Estimates for ideal, clean interfaces

| crystal | theory | remark | work of separation [J/m²] |
|---|---|---|---|
| Zr(0001)/CaCO3(10−14) interface | ML-predicted r²SCAN+rVV10 | this method failed a lab check: a work of adhesion's change between two substrates | 1.1 |
| orthorhombic Pd3Te2(010) on top of monoclinic TaON(111) | ML-predicted r²SCAN+rVV10 | this method failed a lab check: work of separation | 1.07 |
| L12 Ni3Si(100) on top of hexagonal PdTe(10-11) | ML-predicted r²SCAN+rVV10 | - | 2.86 |
| fcc Ag(110) on top of δ-ZnCl2(010) | ML-predicted r²SCAN+rVV10 | this method failed a lab check: work of separation | 0.68 |
| Fm-3m Au(100) on Pnma IrGe(011) | ML-predicted r²SCAN+rVV10 | - | 2.23 |
| rhombohedral Al4C3(0001) on top of anti-Ruddlesden-Popper Ca4P2O(001) | ML-predicted r²SCAN+rVV10 | - | 0.77 |
| R3c BiFeO3(11-20) on Aem2 Bi2TeO5(100) | ML-predicted r²SCAN+rVV10 | - | 0.75 |
| orthorhombic Cu2SnTe3(010) on top of orthorhombic LaYO3(100) | ML-predicted r²SCAN+rVV10 | this method failed a lab check: work of separation | 0.94 |
| antifluorite Rh2P(100) on top of perovskite KMgH3(100) | ML-predicted r²SCAN+rVV10 | this method failed a lab check: work of separation | 1.13 |
| CsCl-type ThTe(111) on top of fcc Cu(110) | ML-predicted r²SCAN+rVV10 | - | 2.64 |
| Fm-3m LaSb(100) on Fm-3m CeO2(111) | ML-predicted r²SCAN+rVV10 | this method failed a lab check: work of separation | 1.09 |
| RuAl(110)/ε-TaN-structured TaN(10−11) interface | ML-predicted r²SCAN+rVV10 | this method has passed no lab check, and failed one on pairs that react | 3.61 |